Surrogate-model predictions

Tl (0001)–C54-type TiSi$_{2}$ (111) interface by ML-r2SCAN+rVV10 (remark: this method has passed no lab check, and failed one on pairs that react) -> interfacial cleavage energy 1.02 J/m²
film of Zn (0001) on BaZrO$_{3}$ (100) by ML-r2SCAN+rVV10 (remark: this method failed a lab check: work of separation) -> work of separation (WoS) 0.82 J/m²
P-62m Pd2Si(10-10) on I41/amd CaCrO4(110) by ML-r2SCAN+rVV10 (remark: this method failed a lab check: work of separation) -> work of separation (WoS) 1.01 J/m²
film of SrTl (110) on Au (100) by ML-r2SCAN+rVV10 -> work of separation (WoS) 2.31 J/m²